A fitted model's guesses for possibly hypothetical materials (not first-principles results)

ML-HSE06 + SOC run on MgS1−xTex (x = 0.125)/In0.25Al0.125Ga0.625As heterojunction on a (001) In0.875Ga0.125P substrate (remark: this method failed a lab check) finished: VBO (MgS0.875Te0.125 relative to In0.25Al0.125Ga0.625As) = -1.55 eV
ML-HSE06 + SOC run on In0.9375Ga0.0625As0.5P0.5/InxGa1−xAs (x = 0.9375) heterojunction on a (001) InP substrate (remark: this method failed a lab check) finished: VBO (In0.9375Ga0.0625As0.5P0.5 relative to In0.9375Ga0.0625As) = -0.28 eV
ML-HSE06 + SOC run on InP1−xSbx (x = 0.0625)/Al0.875Ga0.125As0.9375Sb0.0625 heterojunction on a (001) In0.75Al0.25As substrate (remark: this method failed a lab check) finished: VBO (InP0.9375Sb0.0625 relative to Al0.875Ga0.125As0.9375Sb0.0625) = -0.09 eV
ML-HSE06 + SOC run on Si1−xGex (x = 0.40625)/Si0.21875Ge0.65625Sn0.125 heterojunction on a (001) Ge substrate (remark: this method failed a lab check) finished: VBO (Si0.59375Ge0.40625 relative to Si0.21875Ge0.65625Sn0.125) = -0.39 eV
ML-HSE06 + SOC run on In0.8125Al0.1875As0.875Sb0.125/InAs on InAs(110) (remark: this method failed a lab check) finished: VBO (In0.8125Al0.1875As0.875Sb0.125 relative to InAs) = 0.05 eV
ML-HSE06 + SOC run on In0.0625Al0.125Ga0.8125As0.3125Sb0.6875/InxGa1−xAs (x = 0.25) heterojunction on a (110) InSb substrate (remark: this method failed a lab check) finished: VBO (In0.0625Al0.125Ga0.8125As0.3125Sb0.6875 relative to In0.25Ga0.75As) = 0.10 eV
ML-HSE06 + SOC run on In0.125Al0.875As0.9375P0.0625/In0.6875Ga0.3125As on GaAs(001) (remark: this method failed a lab check) finished: VBO (In0.125Al0.875As0.9375P0.0625 relative to In0.6875Ga0.3125As) = -0.69 eV
ML-HSE06 + SOC run on ZnxCd1−xS (x = 0.5625)/InxAl1−xP (x = 0.1875) heterojunction on a (001) GaP substrate (remark: this method failed a lab check) finished: VBO (Zn0.5625Cd0.4375S relative to In0.1875Al0.8125P) = -0.66 eV